Estimates for ideal, clean interfaces

Compound & Theory & Remark & Work of separation [J/m²] \\
\hline
I4/mmm Pa(110) on Cmcm SrSn(001) & ML-predicted r2SCAN+rVV10 & - & 1.78 \\
RuAl2(001) [Fddd]/Rb2S(111) [Fm-3m] interface & ML-predicted r2SCAN+rVV10 & - & 0.37 \\
Ti2GaC(0001) [P63/mmc]/RuO2(100) [P42/mnm] interface & ML-predicted r2SCAN+rVV10 & - & 5.49 \\
Nb2GaC(10-10) [P63/mmc]/Na3OCl(110) [Pm-3m] interface & ML-predicted r2SCAN+rVV10 & this method failed a lab check: work of separation & 0.7 \\